At the ML-r2SCAN meta-GGA level, Mo8AgZn3 (space group P4) shows a resistivity times mean free path along worst axis of 38.1 ×10⁻¹⁶ Ω m².

At the ML-r2SCAN meta-GGA level, Ca6P5 (space group C2/m) shows a resistivity times mean free path along worst axis of 102 ×10⁻¹⁶ Ω m².

At the ML-r2SCAN meta-GGA level, BaLa3Mn8Si2Rh6 (space group Amm2) shows a resistivity times mean free path along worst axis of 72 ×10⁻¹⁶ Ω m².

At the ML-r2SCAN meta-GGA level, YNiMg (space group P-6m2) shows a resistivity times mean free path along worst axis of 14.9 ×10⁻¹⁶ Ω m².